BN(110) [F-43m] on InSbS₃(001) [Pnma] / ML-r2SCAN+rVV10 (remark: this method failed a lab check) / work of separation per unit area 0.32 J/m²
Ag (Fm-3m), dilute Mo solute / ML-r2SCAN / E_sol relative to the pure solute element 2.63 eV
Ba₃CeY₂GeO₁₀ (Fdd2, no. 43) / ML-HSE06 / optical dielectric constant 3.81
Na₃VO₃Se (R-3m, no. 166) / ML-r2SCAN / static dielectric constant κ 7.0